Properties predicted by machine learning for real and hypothetical materials (not simulated directly).

Calculations on the interface of SrTiO3 with NaNbO3 on SrTiO3(001) with an ML model of a dielectric-dependent hybrid + SOC (remark: this method failed a lab check) yield a VBM of the first layer relative to the second layer of 0.37 eV. With an ML model of a dielectric-dependent hybrid + SOC, we obtain for the interface of BiLuO3 with PbHfO3 on SrTiO3(001) (remark: this method failed a lab check) a VBM of the first layer relative to the second layer of 0.38 eV. Calculations on bilayer IrNiTe4 with ML-r2SCAN+rVV10 (remark: this method failed a lab check) yield a work of separation W_sep of 0.747 J/m². With ML-r2SCAN+rVV10, we obtain for Li2Ca2SbAs [Pmc21] an effective mass (holes) of 0.37 m₀. With ML-r2SCAN+rVV10, we obtain for amorphous Al59Fe22Ni15Ba4 oxide (remark: a learned potential made the glass) a material density of 3.96 g/cm^3. With ML-r2SCAN with HSE06's shift, we obtain for amorphous As25Se66S9 (remark: a learned potential made the glass; this method failed a lab check) a predicted Eg (Tauc) of 1.57 eV. Calculations on a neutral O vacancy defect in NiZrO3 [R-3, no. 148] (O-rich) with ML-r2SCAN meta-GGA yield a formation energy E_f of 5.81 eV. With ML-r2SCAN meta-GGA, we obtain for Cu15AuP16N32 [I-4] an effective mass of electrons of 0.70 m₀. With ML-r2SCAN meta-GGA, we obtain for the ThInAl2(011) surface [Cmcm, no. 63] a work function φ of 3.82 eV. With ML-r2SCAN+rVV10, we obtain for a TiN(001) coating on TiSi(001) (remark: this method failed a lab check) a W_sep of 1.73 J/m². Calculations on ordered SrBeGe0.5Si0.5 [P4mm, no. 99] with ML-r2SCAN meta-GGA yield a shear modulus G of 38.9 GPa. With ML-HSE06 hybrid DFT, we obtain for AlInMoF6 [C2, no. 5] an optical permittivity ε_opt of 2.52. Calculations on amorphous Ga20Si66Ge14 with ML-r2SCAN with HSE06's shift (remark: a learned potential made the glass; this method failed a lab check) yield a predicted Eg (Tauc) of 1.16 eV. With ML-r2SCAN+rVV10, we obtain for KSr2Si3SbSe [C2/m, no. 12] a shear modulus G of 21.8 GPa. With ML-r2SCAN meta-GGA, we obtain for the CaTi3O7(101) surface [P2_1/m, no. 11] a valence band maximum below the vacuum level of 6.85 eV. With ML-DD-RSH-CAM with spin-orbit coupling, we obtain for Cs2TlAs3P6O9 [Pm, no. 6] a predicted bandgap of 4.51 eV. Calculations on MgMoPd2Bi2 [I-42d, no. 122] with ML-r2SCAN meta-GGA (remark: without LO-TO splitting) yield a highest phonon wavenumber at q = 0 (without LO–TO splitting) of 226 cm^-1. Calculations on CsKLiYH6 [Fm-3m] with ML-r2SCAN meta-GGA yield an effective mass (holes) of 0.94 m₀. With ML-r2SCAN meta-GGA, we obtain for a crystalline HfNbC2 gate electrode on a-HfO2, with 7 interfacial O atoms per nm² (remark: a learned potential made the glass; this method failed a lab check) an effective work function (EWF) of 3.77 eV. Calculations on BaTbAgTe2Se [C222_1, no. 20] (calculated at 300 K) with ML-r2SCAN+rVV10 yield an isotope-pure lattice thermal conductivity (LTC) of 1.30 W/(m·K). With ML-r2SCAN meta-GGA, we obtain for Zr6PtPb [Pm-3] a shear modulus G of 51 GPa. With ML-r2SCAN meta-GGA, we obtain for the Ir(Ni) alloy at 400 K a ΔG_seg (bulk → GB) of -0.23 eV. With ML-r2SCAN meta-GGA, we obtain for SrMg26(O2)27 [I4/mmm, no. 139] a predicted bandgap of 3.67 eV. With ML-r2SCAN+rVV10, we obtain for a Sn(100) coating on MgSiN2(100) (remark: this method failed a lab check) a W_sep of 1.25 J/m².